ML-r2SCAN+rVV10 predicts that Co(0001)/TiB(101) (FeB type) has a metal–substrate distance of 1.53 angstrom. ML-r2SCAN+rVV10 predicts that Pt(111)/NbSi2(11−21) (C40 type) has a metal–substrate distance of 1.79 angstrom. ML-r2SCAN+rVV10 predicts that CuPd(110)/Ni2Si(101) (Co2Si type) has a metal–substrate distance of 1.74 angstrom. ML-r2SCAN+rVV10 gives Nb(110)/OsO2(110) (rutile type) a metal–substrate distance of 1.09 angstrom. ML-r2SCAN+rVV10 gives Ru(0001)/HfC(001) (rock salt type) a metal–substrate distance of 1.95 angstrom. ML-r2SCAN+rVV10 predicts that Ce(111)/Si-terminated Ti3SiC2(0001) (312 MAX type) has a metal–substrate distance of 2.23 angstrom. ML-r2SCAN+rVV10 predicts that CuPd(110)/Ta2C(01−11) (anti-CdI2 type) has a metal–substrate distance of 2.09 angstrom. ML-r2SCAN+rVV10 gives V(110)/MgCO3(10−14) (calcite type) a metal–substrate distance of 1.90 angstrom. ML-r2SCAN+rVV10 gives Mo(110)/TiB(101) (FeB type) a metal–substrate distance of 1.67 angstrom. ML-r2SCAN+rVV10 predicts that Ir(001)/BaO-terminated BaSnO3(001) (cubic perovskite type) has a metal–substrate distance of 2.43 angstrom. ML-r2SCAN+rVV10 gives Cr(110) on Ti-ended PbTiO3(100) (tetragonal perovskite structure) a metal–substrate distance of 1.49 angstrom. ML-r2SCAN+rVV10 predicts that Ga(010)/V2C(111) (ζ-Fe2N type) has a metal–substrate distance of 1.17 angstrom. ML-r2SCAN+rVV10 gives Na(110)/SiO2(0001) (quartz structure) a metal–substrate distance of 3.07 angstrom. ML-r2SCAN+rVV10 gives Cu(001)/Mo2C(111) (ζ-Fe2N type) a metal–substrate distance of 1.37 angstrom. ML-r2SCAN+rVV10 predicts that Ni(111)/Ta2Si(101) (CuAl2 type) has a metal–substrate distance of 1.75 angstrom. ML-r2SCAN+rVV10 predicts that Tl(0001)/WC-terminated W2C(110) (ζ-Fe2N type) has a metal–substrate distance of 1.96 angstrom.